Neural-network predictions for real and hypothetical materials (not first-principles results).

Within ML-r2SCAN meta-GGA, a (001)-oriented surface of orthorhombic copper beryllium germanide Cu6BeGe [Pmm2] is found to have an energy of adsorption of CO (r²SCAN meta-GGA) of -0.87 eV.

Within ML-r²SCAN on a learned potential's paths, O migration by the vacancy mechanism in In3GaO6 [Ia-3] (charge: -2, path: the easiest) is found to have an Em of 0.88 eV.

Within ML-HSE06 with spin–orbit coupling, the junction between AlAs1−xSbx (x = 0.375) and GaAs1−xPx (x = 0.3125) grown on GaAs(001) (remark: this method failed a lab check) is found to have a hole barrier from AlAs0.625Sb0.375 into GaAs0.6875P0.3125 of 0.22 eV.

A (110)-oriented surface of defect spinel Zn2Ti3O8 was studied in ML-r2SCAN meta-GGA, where its surface energy γ equals 1.02 J m⁻².

Within ML-r²SCAN+rVV10, glassy yttrium barium silicon lanthanum oxynitride (Ba/(Y+Ba+Si+La) = 0.23, Si/(Y+Ba+Si+La) = 0.2, La/(Y+Ba+Si+La) = 0.14, N/(N+O) = 0.38) (remark: a learned potential made the glass) is found to have a ΔE_form of -2.70 eV atom⁻¹.

an amorphous SiO2–HfO2 dielectric stack incorporating a layer of Ac–Ga–O with cation fractions of 75% Ac and 25% Ga was studied in ML-r2SCAN meta-GGA (remark: a learned potential made the glass; this method failed a lab check; the HfO2 is largely crystalline), where its ΔVT equals -0.498 V.

Co with F in solid solution (500 K) was studied in ML-r2SCAN meta-GGA, where its ΔG_seg at grain boundaries equals -1.31 eV.

The (10-12) surface of CsRhMo2O8 [P-3m1] was studied in ML-r2SCAN meta-GGA, where its ionization potential equals 6.11 eV.

amorphous Hf37Sr42C21 at 2.551 g/cm³ was studied in ML-r²SCAN+rVV10 (remark: a learned potential made the glass), where its ΔE_form equals 0.05 eV atom⁻¹.

Within ML-r²SCAN with hybrid band edges, amorphous Nb0.9Zr0.1O2.45 on GaN (remark: a learned potential made the glass; this method failed a lab check) is found to have an electron barrier from GaN into Nb0.9Zr0.1O2.45 of 0.80 eV.

Within ML-r²SCAN+rVV10, Fd-3m LaMg2(111) on P-3m1 CaMg2N2(0001), fit 2 (remark: this method failed a lab check) is found to have a work per unit area to separate the interface into two free surfaces of 1.08 J m⁻².

Within ML-r²SCAN with HSE06's shift, glassy Y0.34Ba0.3Zn0.28Al0.08O1.21 (remark: a learned potential made the glass; this method failed a lab check) is found to have a predicted Tauc gap energy ET of 4.04 eV.

Within ML-RPBE, a (111)-oriented surface of cubic vanadium nickel aluminum phosphide VNi20Al2P6 [Fm-3m] is found to have a *OH adsorption energy ΔE from RPBE of -0.21 eV.

Within ML-r2SCAN meta-GGA, glassy silicon calcium oxynitride (Ca/(Si+Ca) = 0.26, N/(N+O) = 0.52) (remark: a learned potential made the glass) is found to have a static dielectric constant of 9.1.

rhombohedral Ba4Cu6BiB2SbPd6 [R-3m] was studied in ML-r2SCAN meta-GGA, where its modulus of rigidity equals 24.5 GPa.

Within ML-r²SCAN+rVV10 with HSE06 band edges, Pd (001) in contact with ZnF2 (110) is found to have a barrier height ΦBn of 1.85 eV.

HgGa2O4 [I-42d] was studied in ML-r²SCAN+U (remark: without LO-TO splitting), where its highest optical phonon frequency at Γ equals 748 1/cm.

orthorhombic Ce2VAsO8F2 [Pna21] (evaluated at temperature T = 300 K) was studied in ML-r2SCAN meta-GGA, where its κ_lat without phonon-isotope scattering equals 2.18 W/m·K.

Sr3SnC3 [R-3] was studied in ML-r2SCAN meta-GGA, where its effective mass of electrons equals 0.57 mₑ.

Within ML-r²SCAN+rVV10, rhombohedral Cd4In4AgSbP14 [R3m] is found to have a bulk elastic modulus of 66 GPa.

Within ML-r2SCAN meta-GGA, orthorhombic intermetallic Mn2Cu3Ga3 [Cmmm] is found to have a bulk elastic modulus of 112 GPa.

Within ML-r²SCAN+rVV10, 1L HfSe2 in contact with PtTe2 is found to have an unrelaxed work of separation W_sep of 0.26 J m⁻².

the junction between Si0.75Ge0.15625Sn0.09375 and Si0.78125Ge0.1875Sn0.03125 grown on GaAs(110) was studied in ML-HSE06 with spin–orbit coupling (remark: this method failed a lab check), where its electron barrier from Si0.75Ge0.15625Sn0.09375 into Si0.78125Ge0.1875Sn0.03125 equals -0.05 eV.

Within ML-r²SCAN+rVV10, glassy Sn0.8In0.12Ga0.08Ox (remark: a learned potential made the glass) is found to have a Young's modulus of 127 GPa.

trigonal Sr2Sn2HIr2Br3 [P-3m1] was studied in ML-r2SCAN meta-GGA, where its modulus of rigidity equals 11.9 GPa.

Within ML-r2SCAN meta-GGA, a (01-18)-oriented surface of rhombohedral praseodymium protactinium carbide PrPaC2 [R-3m] is found to have a surface energy γ of 1.02 J m⁻².

Os(0001) on Ni2B(112) (CuAl2 structure) was studied in ML-r²SCAN+rVV10 (remark: this method failed a lab check), where its reversible work per unit area to separate the interface into two free surfaces equals 4.80 J m⁻².

the junction between GaAs1−xSbx (x = 0.375) and MgS1−xSex (x = 0.5) grown on InP(001) was studied in ML-HSE06 with spin–orbit coupling (remark: this method failed a lab check), where its hole barrier from GaAs0.625Sb0.375 into MgS0.5Se0.5 equals 2.35 eV.

Within ML-HSE06+D3, monoclinic HW2O4F5 [P2/c] is found to have a predicted E_gap of 4.98 eV.

the Si2Ta2O9/InSb interface was studied in ML-r²SCAN with hybrid band edges (remark: a learned potential made the glass; this method failed a lab check), where its electron barrier from InSb into Si2Ta2O9 equals 2.87 eV.

Ag with H in solid solution (700 K) was studied in ML-r2SCAN meta-GGA, where its ΔG_seg at grain boundaries equals 0.01 eV.

orthorhombic Ca2SiAl3 [Pmm2] was studied in ML-r2SCAN meta-GGA, where its bulk elastic modulus equals 55 GPa.